According to ML-r2SCAN, Li3 Ni2 [R-3m, No. 166] has an intrinsic resistivity at 300 K of 12 μΩ·cm.